{"compound": "RbLuSn6Se2S6", "space_group": "R-3m", "system": "temperature: 300", "method": "ML-r²SCAN", "average lattice thermal conductivity κL at room temperature without isotope scattering (Boltzmann transport equation, r2SCAN) [W/(m K)]": 0.8}
{"compound": "Rh2O3(II)-type aluminum oxide", "system": "Mg atom occupying an Al lattice site (MgAl)", "method": "ML-HSE", "remark": "further charges may be stable", "charge-state transition level (0/-) referenced to the VBM [eV]": 0.9}